Approximate values from a learned model for possibly hypothetical materials:

When Y2Ti9Si11Ni2Os3Pt6 (#12) is calculated with ML-DFT-r2SCAN, the incompressibility is 187 GPa.
When the a-ZrO2–crystalline IrRuC2 interface is calculated with ML-DFT-r2SCAN (remark: a learned potential made the glass; this method failed a lab check), the WF_eff is 4.5 eV.